{"formula": "Ba2SrIn2", "sg": "C2/m", "xc": "ML-r2SCAN meta-GGA", "interband ε2 (1.5 eV)": 17.3}
{"formula": "orthorhombic As3 Ge2 Sb2 Se5 Sn3", "sg": "No. 62", "case": "300 K", "xc": "ML-r2SCAN+rVV10", "median lifetime (heat carriers) [ps]": 13.2}
{"formula": "triclinic B1 Nd3 O9 Te1", "sg": "No. 2", "xc": "ML-r2SCAN meta-GGA", "strongest infrared line [cm-1]": 1198}
{"formula": "LaSc3Ti6Al2Co4", "sg": "P63/mmc", "xc": "ML-r2SCAN meta-GGA", "magnetic moment [μB/atom]": 0.001}
{"formula": "trigonal Ni1 O6 Pu2", "sg": "No. 150", "case": "300 K", "xc": "ML-r2SCAN+U", "lattice thermal diffusivity [mm²/s]": 2.24}
{"formula": "SrAu2Si3", "sg": "C2/m", "xc": "ML-r2SCAN meta-GGA", "highest plasma frequency [eV]": 4.69}
{"formula": "monoclinic La8 N4 Nb4 Sc3 Ti1", "sg": "No. 12", "xc": "ML-r2SCAN meta-GGA", "reflectance (450 nm) [%]": 53.7}
{"formula": "VN(100) [Fm-3m]/AgAlSe2(103) [I-42d]", "xc": "ML-r2SCAN+rVV10 with HSE06 band edges", "remark": "this method failed a lab check", "hole barrier [eV]": 1.27}
{"formula": "monoclinic Cu2 Ir3 Si1", "sg": "No. 10", "xc": "ML-r2SCAN meta-GGA", "reflectance (650 nm) [%]": 59.0}
{"formula": "Eu6Nb2SnAu2O7", "sg": "P1", "xc": "ML-r2SCAN meta-GGA", "interband ε2 (1.5 eV)": 7.2}
{"formula": "cubic H1 I6 K2 La1", "sg": "No. 225", "xc": "ML-r2SCAN with spin–orbit coupling", "valence spin splitting [meV]": 0.00}
{"formula": "orthorhombic Bi1 In1 Se3", "sg": "No. 36", "case": "300 K", "xc": "ML-r2SCAN+rVV10", "tunnelling percent of conductivity": 8.3}